Calculated results with some random noise added

[approximate HSE06] polar orthorhombic HfO2, V_Hf defect as a nearest neighbour of Zr at a site normally held by Hf (remark: the host may rearrange around Zr_Hf–v_Hf(-1); Zr_Hf–v_Hf can rearrange into a lower defect; the host may rearrange around v_Hf(-1); v_Hf can rearrange into a lower defect): binding energy of the -1 complex = 0.25 eV
[approximate HSE06] orthorhombic YF3, diffusing Zr interstitials, q = +2, unpaired electrons: 2 (remark: If the spin changes on the way, to 0 unpaired electrons, the barrier in r2SCAN could be as low as 1.15 eV, or lower if opposite spins part; If the spin changes on the way, to 0 unpaired electrons, the barrier in HSE06 could be as low as 1.09 eV, or lower if opposite spins part): migration barrier (along [0 1 0]) = 0.96 eV
[approximate HSE06] germanium, 1NN complex of an extra O atom between lattice sites with the O interstitial: binding energy (attraction positive) for O_i(0) + O_i(0) → O_i–O_i(0) = 0.28 eV
[approximate HSE06] diamond, C at an interstitial site and B occupying one C site side by side: pair binding energy (B_C(-1) + C_i(+1) → B_C–C_i(0)) = 1.22 eV
[approximate HSE06] β-Ga2O3, Zn atom occupying a Ga site: +1/0 thermodynamic level (from VBM) = 0.24 eV
[approximate HSE06] zinc-blende GaAs, Ga-on-As substitution directly beside the In-on-Ga substitution: association energy for Ga_As(-2) + In_Ga(0) → Ga_As–In_Ga(-2) = -0.38 eV
[approximate HSE06] wurtzite GaN, F at an interstitial site paired with a single Cd atom replacing Ga at nearest-neighbour distance (remark: Cd_Ga–F_i(+1) can rearrange into a lower defect; Cd_Ga–F_i can rearrange into a lower defect; F_i can rearrange into a lower defect): complex binding energy, Cd_Ga(0) + F_i(+1) → Cd_Ga–F_i(+1) = 0.05 eV
[approximate HSE06] baddeleyite (ZrO2), F-on-O substitution paired with one Si atom in place of a host Zr atom at nearest-neighbour distance: +1/-1 level, VBM-referenced = 4.63 eV
[approximate HSE06] HfZrO4 [Pc], O monovacancy and a single O vacancy on neighbouring sites, an ordered alloy: binding energy (positive if they attract) (v_O(-1) + v_O(-1) → v_O–v_O(-2)) = 0.28 eV
[approximate HSE06] alpha-Al2O3 [R-3c], first-neighbour pair formed by substitutional Hf on the Al site and Cl at a site normally held by O: binding energy (positive if they attract) (Cl_O(+1) + Hf_Al(+1) → Cl_O–Hf_Al(+2)) = -0.53 eV
[approximate HSE06] bixbyite In2O3, one Sn atom in place of a host In atom and interstitial O side by side: +2/+1 level relative to the VBM = 0.41 eV
[approximate HSE06] orthorhombic Si2N2O, Al on Si's site next to P on Si's site: 0/-2 ionization level above the VBM = 5.53 eV
[approximate HSE06] α-quartz SiO2, complex of the Si monovacancy and one S atom in place of a host O atom at nearest-neighbour separation: E(+2/0) − E_VBM = 3.54 eV
[approximate r2SCAN meta-GGA] SnO2 [P42/mnm], vanadium migration by the interstitial mechanism, rutile, charge +4, unpaired electrons: 1: barrier to migration in the [0 0 1] direction = 0.94 eV
[approximate HSE06] cubic Y2O3 [Ia-3], vacant yttrium site next to a hydrogen interstitial: binding energy associated with v_Y(-3) + H_i(+1) → v_Y–H_i(-2) = 2.24 eV
[approximate HSE06] 4H-SiC, vacancy on the C sublattice in the first coordination shell of P at a site normally held by Si: ε(0/-1) above the valence band maximum = 2.47 eV
[approximate r2SCAN] La2O3, Zn on La moving with a neighbouring V_La, q = -4, hexagonal (remark: The guest and the vacancy have formal charges of one sign, so they may repel, and be kept together only by the definition): long-range migration barrier (within the (0 0 1) plane) = 0.78 eV
[approximate r2SCAN] Ir, In on Ir moving with a neighbouring V_Ir, fcc: migration barrier (in all three dimensions) = 3.29 eV
[approximate r2SCAN] zinc-blende ZnTe, substitutional Si on the Zn sublattice diffusing with a Zn vacancy [0]: migration barrier (in all three dimensions) = 2.36 eV
[approximate HSE06] diamond cubic Si [Fd-3m], vacancy of Si next to interstitial F: transition level above valence band (+1/0) = 0.44 eV
[approximate HSE06] wurtzite ZnO, S on O's site next to Sn on Zn's site: binding energy, neutral complex from neutral partners = -0.3 eV
[approximate HSE06] rock-salt MgO, N substituting for O next to N in place of one O atom: transition level above valence band (+2/-1) = 2.39 eV
[approximate HSE06] wurtzite AlN, Li_Al-Li_Al complex (remark: the host may rearrange around Li_Al–Li_Al(0); Li_Al–Li_Al can rearrange into a lower defect): pair binding energy at total charge 0 = 1.06 eV
[approximate HSE06] InGaZnO4 [P2/m], single N atom replacing O next to Si on the Ga sublattice, an ordered alloy: ε(+2/+1) − E_V = 1.25 eV